the interface of InSb with In<sub>x</sub>Al<sub>1−x</sub>As (x = 0.625) grown on ZnTe(110) was studied in ML-HSE06+SOC (remark: this method failed a lab check), where its ΔE<sub>v</sub> (InSb relative to In<sub>0.625</sub>Al<sub>0.375</sub>As) equals 1.13 eV.